{"formula": "CuAu(101)/Sn-terminated orthorhombic perovskite-type CaSnO3(010) interface", "xc": "ML-r2SCAN+rVV10 with HSE06 band edges", "electron barrier [eV]": 1.61}
{"formula": "CaAgSbTe3", "sg": "P2_1/m", "case": "Mg substitutional on Ca", "xc": "ML-HSE", "remark": "further charges may be stable", "transition level above valence band (0/-1) [eV]": 1.26}
{"formula": "Te18.1Y17.7La2.7O51.1N10.5 glass", "xc": "ML-r²SCAN", "remark": "a learned potential made the glass", "formation energy [eV/atom]": -2.28}
{"formula": "SrTiWO6", "sg": "C2", "xc": "ML-r2SCAN+U", "mean electron mass [electron masses]": 5.8}